Learned estimates of DFT results for possibly hypothetical materials

We ran ML-r²SCAN on CrAsO₄ (chromium arsenate) (space group P1̄) and found that its static dielectric constant is 9.
When amorphous arsenic-selenium-sulfur (5 at.% As, 58 at.% Se and 37 at.% S) is calculated with ML-r2SCAN with HSE06's shift (remark: a learned potential made the glass; this method failed a lab check), the predicted Tauc gap is 1.7 eV.
When Ag₂Mg₄La (space group P4₂/mnm) is calculated with ML-r²SCAN, the predicted band gap is 0.0 eV.
When ZnS (110) contacted by Au₃In is calculated with ML-r²SCAN, the interface energy is 0.6 J/m².
When Bi2ScInO6 (space group P21/c) is calculated with ML-r²SCAN (remark: without LO-TO splitting), the highest zone-center phonon frequency is 612 cm-1.
When R3̄m CuInO₂ (011̄2) on Pmc2₁ AlInN₂ (100) [wurtzite (11-20)] is calculated with ML-r2SCAN+rVV10 (remark: this method failed a lab check), the work of separation is 2.0 J/m².
When In0.1875Al0.125Ga0.6875As0.875Sb0.125/In0.125Al0.25Ga0.625P on InP(110) is calculated with ML-HSE06 + SOC (remark: this method failed a lab check), the electron barrier from the first layer into the second is 0.2 eV.
We ran ML-r2SCAN+rVV10 on NiAl (110) on a rutile-type TiO₂ (100) substrate (remark: this method failed a lab check) and found that its work of separation is 0.8 J/m².
We ran ML-HSE on the (131) surface of Sc₂Te₃ (scandium(III) telluride) (space group C2/m) (from the bulk band edges) and found that its ionization energy is 5.0 eV.
We ran ML-r2SCAN+U and HSE06 on FeGaInVF₉ (space group P312) and found that its static dielectric constant is 11.
When P63/mmc Tm(0001) on Fm-3m MgSe(100) is calculated with ML-r2SCAN+rVV10 with HSE06 band edges (remark: this method failed a lab check; 4f levels left out), the electron barrier is -0.1 eV.
We ran ML-r²SCAN on a-Hf₂₉.₆La₄.₄O₆₅.₉ (remark: a learned potential made the glass) and found that its static dielectric constant is 20.
When Fe₁₄As₃₄Ru₂N (space group Cmmm) is calculated with ML-r²SCAN, the shear modulus is 90 GPa.
We ran an ML model of the study of a defect (r2SCAN+rVV10, against HSE06's band edges) on an arsenic substitutional on selenium (As_Se) in CaMg₃Se₄ (space group P4̄3m) (remark: further charges may be stable) and found that its defect's formation energy in mid-gap, under the growth that favours it is 1.5 eV.
We ran ML-r2SCAN+rVV10 on monolayer ZrS3 on Ni(100) and found that its unrelaxed work of separation is 3.8 J/m².
When the neutral sulfur vacancy (V_S) in ScSmS₃ (space group Pnma) (at the S-rich extreme) is calculated with ML-r2SCAN+rVV10, the formation energy is 4.2 eV.
When amorphous Ge26In5Se69 is calculated with ML-r2SCAN with HSE06's shift (remark: a learned potential made the glass; this method failed a lab check), the predicted Tauc gap is 1.6 eV.
When the (112̄0) Cd₅Te₄S surface (space group R3m) is calculated with ML-r2SCAN+rVV10, the ionization energy is 5.6 eV.
We ran ML-r²SCAN on a-Si₁₆.₉Y₁₀.₂Ta₆.₈O₆₆.₁ (remark: a learned potential made the glass) and found that its predicted gap with tail states is 4.1 eV.
When P dissolved in Pd at 600 K is calculated with ML-r²SCAN, the free energy of segregation to grain boundaries is -1.3 eV.
When β-Al0.75In0.25GaO3/β-Al1.5Ga0.5O3 on β-Al0.25Ga1.75O3(010) is calculated with an ML model of a dielectric-dependent hybrid + SOC (remark: this method failed a lab check), the electron barrier from the first layer into the second is 1.0 eV.
We ran ML-r²SCAN on 3C-SiC (110) contacted by Ho and found that its interface energy is 0.8 J/m².
When migration of the nitrogen vacancy in Sr₄ON₂ (space group Pnma) (ion charge: 2, path: the easiest) is calculated with ML-r2SCAN on a learned potential's paths, the migration barrier is 1.5 eV.
We ran ML-r2SCAN+rVV10 on the neutral sulfur vacancy (V_S) in PaPb₂Cs₃S₆ (space group C2/m) (at the S-rich extreme) and found that its formation energy is 3.5 eV.
We ran ML-r²SCAN on the a-SiO₂/a-HfO₂ interface with C–Dy oxide interlayer (cation ratio 75:25) (remark: a learned potential made the glass; this method failed a lab check; the HfO2 is largely crystalline) and found that its threshold shift is -0.50 V.
We ran ML-r2SCAN+rVV10 on C9H11N3O2Se (space group Cc) and found that its mean electron effective mass is 6 m_e.
When the (100) Al₃MnMgCa₃ surface (space group I4/mcm) is calculated with ML-r²SCAN, the surface energy is 0.9 J/m2.
We ran ML-r2SCAN+rVV10 on C₉H₁₀HoNO₉ (space group P1̄) and found that its mean electron effective mass is 7 m_e.
We ran ML-r²SCAN on Ga₈ScGeC (space group Cmcm) and found that its phonon-limited resistivity at 300 K is 32 μΩ cm.
When the Pnma BaBr₂ (100)/Pa3̄ SrN₂O₆ (100) heterojunction is calculated with ML-r2SCAN+rVV10 with HSE06 band edges, the valence offset (film less substrate) is 2.2 eV.
We ran ML-r2SCAN and r2SCAN+rVV10 on Au₂BaSiSeS₃ (space group P1) and found that its electronic permittivity is 6.2.
When a neutral O vacancy in Sn2O3 (space group Iba2) (O-rich) is calculated with ML-r2SCAN+rVV10, the formation energy is 3.9 eV.